SrMg2Sc2N4 (No. 8) | ML-HSE06 hybrid DFT | ion-clamped dielectric constant 5.54
Ge(100)/ZrPd3 interface | ML-r2SCAN meta-GGA | interfacial energy γ 0.92 J/m^2
In2BiPd12Ru (No. 25), (1 0 1) slab | ML-r2SCAN meta-GGA | E_vac − EF 4.65 eV
ordered Cd0.75Zn0.25Se (No. 215) | ML-HSEsol | static dielectric constant 9.4
KScCr2O8 (R3m) | ML-HSE06 hybrid DFT | ion-clamped dielectric constant 3.24
Ti5VCo6 (No. 71), (1 2 3) slab | ML-RPBE | Ead of H using RPBE -0.72 eV
SrTi0.75Sn0.25O3/Bi0.5La0.5ScO3 heterojunction, strained to KTaO3 (001) | an ML model of a dielectric-dependent hybrid with spin–orbit coupling (remark: this method failed a lab check) | Ec(second layer) - Ec(first layer) 0.96 eV
Ga2AsP(110)/RuSb interface | ML-r²SCAN with HSE06 band edges (remark: this method failed a lab check) | n-type SBH 1.16 eV
Na3Be2(VO4)F4 (No. 82), (1 1 2) slab | ML-r2SCAN meta-GGA | ionisation energy 6.64 eV
CuAuTe2 (No. 12), (5 1 -2) slab | ML-r²SCAN+rVV10 | specific surface energy 0.35 J/m^2
Ni with P in solid solution (800 K) | ML-r2SCAN meta-GGA | free energy change per solute atom on segregation from the bulk to grain boundaries -1.01 eV
a-Ba0.8Ge0.2O1.2/SiGe stack | ML-r²SCAN with hybrid band edges (remark: a learned potential made the glass; this method failed a lab check) | Ec(insulator) - Ec(semiconductor) 1.42 eV
Ba4As2O9 (No. 176) | ML-HSE06 hybrid DFT (remark: without LO-TO splitting) | ω_max(Γ) 827 cm⁻¹
LaGaO3/YGaO3 heterojunction, strained to BiAl0.25Sc0.75O3 (001) | an ML model of a dielectric-dependent hybrid with spin–orbit coupling (remark: this method failed a lab check) | Ev(first layer) - Ev(second layer) 0.07 eV
Hf4GeP (No. 124) | ML-r2SCAN meta-GGA | modulus of elasticity in shear 105 GPa
a-Si-La-Ti-O-N (cation ratio Si:La:Ti = 60:25:15, N/(N+O) = 0.23) | ML-r2SCAN meta-GGA (remark: a learned potential made the glass) | E_form -2.70 eV per atom
ordered Cs0.5Li0.5F (No. 15) | ML-r2SCAN meta-GGA (remark: without LO-TO splitting) | ω_max(Γ) 579 cm⁻¹
a-AlSiCaOx (Al:Si:Ca = 71:17:12) | ML-r²SCAN+rVV10 (remark: a learned potential made the glass) | E_form -3.21 eV per atom
TaCo4B2 (No. 65) | ML-r2SCAN meta-GGA | K0 255 GPa
amorphous In14Sb4Te82 | ML-r²SCAN+rVV10 (remark: a learned potential made the glass) | tensile modulus 21.2 GPa
Pt(111) on a Ta-terminated TaN(10−12) (tungsten carbide structure) substrate | ML-r²SCAN+rVV10 (remark: this method failed a lab check) | interface separation energy 5.33 J/m^2
Ir3Rh on amorphous Al2O3 | ML-r2SCAN meta-GGA (remark: a learned potential made the glass; this method failed a lab check) | metal gate effective work function 4.95 eV
ZrSe2 monolayer in contact with Ta(110) | ML-r²SCAN+rVV10 with HSE06 band edges (remark: this method failed a lab check) | n-type SBH 0.41 eV
La0.5Bi0.5Al0.75Sc0.25O3/Bi0.5La0.5YO3 heterojunction, strained to BaZrO3 (001) | an ML model of a dielectric-dependent hybrid with spin–orbit coupling (remark: this method failed a lab check) | Ev(first layer) - Ev(second layer) -0.46 eV
AsGaSe4 (No. 15) | ML-r²SCAN+rVV10 | hole effective mass mp* 1.36 m0
Mg0.5Cd0.5Te/In0.5Ga0.5As0.5P0.5 heterojunction, strained to GaAs (110) | ML-HSE06 with spin–orbit coupling (remark: this method failed a lab check) | Ev(first layer) - Ev(second layer) 0.31 eV
Ba2BiSbO6 (P-1) | ML-PBEsol+U | static dielectric constant 33.0
a-ZrTiLaOx (Zr:Ti:La = 46:40:14) | ML-r²SCAN with HSE06's shift (remark: a learned potential made the glass; this method failed a lab check) | predicted Tauc band gap 4.37 eV
LaScO3/Ba0.5Ca0.5Hf0.75Ge0.25O3 on AgNbO3(001) | an ML model of a dielectric-dependent hybrid with spin–orbit coupling (remark: this method failed a lab check) | Ec(second layer) - Ec(first layer) -0.48 eV
CaAl2Sn6O16·5H2O (No. 4) | ML-r2SCAN meta-GGA | modulus of elasticity in shear 61 GPa
MgGeAsP (No. 9), Mg vacancy | ML-DD-RSH-CAM (remark: further charges may be stable) | acceptor ionization energy (-/0) 0.53 eV
Hf(0001) on S-ended Ti2SC(0001) (211 MAX structure) | ML-r²SCAN+rVV10 (remark: this method failed a lab check) | interface separation energy 3.71 J/m^2